Please note that all values here are machine-learned estimates of the indicated method's results, not actual calculations or measurements. Some random noise has been added.

Density functional theory with ML-predicted HSE06 puts the neutral complex binding energy for Cl at an interstitial site next to the Li interstitial in wurtzite ZnO at 2.55 eV.
The ML-predicted r2SCAN+rVV10 number for the impurity-modified work of separation of K-ended KMgF3(001) (cubic perovskite structure) coated with Au(111), with O at an areal density of 5.3 nm^-2 at the boundary (remark: this method failed a lab check: a work of adhesion's change between two substrates) is about 0.44 J/m².
In ML-predicted HSE06, the binding energy of the added interstitial associated with the complex formed when the Na interstitial joins a vacancy with three N on neighbouring lattice sites in Si (remark: all defects neutral) is about 3.6 eV.
Entry for substitutional Li on the W site and one Sc atom in an interstitial position in adjacent positions in the bulk 2H-WSe2 lattice (remark: all defects neutral): ML-predicted HSE06 binding energy = 4.0 eV.
With exchange and correlation described by ML-predicted r2SCAN, the relaxed work of separation (cost per unit area of detaching the film, with the impurity on the more favourable face) for the Ga(010)/rock salt-type VN(110) junction incorporating 1.50 ML of Ti (remark: not checked against measurements) is 4.00 J/m2.
The short answer is that the ML-predicted r2SCAN+rVV10 separation energy per unit area (after relaxation, impurity kept on the side that minimizes the energy) for In(101) in contact with β-YF3-type YF3(111) across an interface containing 1.23 ML of Si (remark: this method failed a lab check: a work of adhesion's change between two substrates) is about 0.44 J/m².
The ML-predicted r2SCAN functional places the segregation energy (final minus initial energy as the dopant leaves the semiconductor interior for the best interface site) for an extra Cl atom between lattice sites at the CuAl2/Si(001) interface (remark: an idealized interface) at -4.6 eV.
